ML-HSE06+SOC gives the Cd0.4375Zn0.5625Se/Zn0.4375Cd0.0625Mg0.5Se heterojunction grown on GaAs(001) (remark: this method failed a lab check) a conduction band discontinuity ΔE_c (positive if higher in Zn0.4375Cd0.0625Mg0.5Se) of 0.5 eV.
ML-HSE06+SOC predicts that the Zn0.5625Mg0.4375S0.6875Se0.3125/Mg0.8125Hg0.1875S heterojunction grown on GaAs(110) (remark: this method failed a lab check) has a conduction band discontinuity ΔE_c (positive if higher in Hg0.1875Mg0.8125S) of -0.4 eV.
ML-HSE06+SOC predicts that the In0.125Al0.6875Ga0.1875N/In0.0625Al0.75Ga0.1875N heterojunction grown on AlN(0001) (remark: this method failed a lab check) has a conduction band discontinuity ΔE_c (positive if higher in In0.0625Al0.75Ga0.1875N) of 0.3 eV.
ML-HSE06+SOC gives GaAs0.625P0.375/In0.125Al0.875As0.4375Sb0.5625 on GaP(110) (remark: this method failed a lab check) a conduction band discontinuity ΔE_c (positive if higher in In0.125Al0.875As0.4375Sb0.5625) of -0.7 eV.
ML-HSE06+SOC predicts that the In0.1875Al0.8125As0.3125Sb0.6875/GaSb heterojunction grown on InP(001) (remark: this method failed a lab check) has a conduction band discontinuity ΔE_c (positive if higher in GaSb) of 0.0 eV.
ML-HSE06+SOC gives the Al0.9375Ga0.0625As0.1875Sb0.8125/AlAs heterojunction grown on AlAs0.75P0.25(001) (remark: this method failed a lab check) a conduction band discontinuity ΔE_c (positive if higher in AlAs) of 0.2 eV.
ML-HSE06+SOC gives the Al0.25In0.75P/GaSb0.0625As0.9375 heterojunction grown on InAs0.4375P0.5625(001) (remark: this method failed a lab check) a conduction band discontinuity ΔE_c (positive if higher in GaAs0.9375Sb0.0625) of -0.5 eV.
ML-HSE06+SOC gives GaP0.25Sb0.75/In0.3125Ga0.6875As0.3125Sb0.6875 on InAs(110) (remark: this method failed a lab check) a conduction band discontinuity ΔE_c (positive if higher in In0.3125Ga0.6875As0.3125Sb0.6875) of -0.1 eV.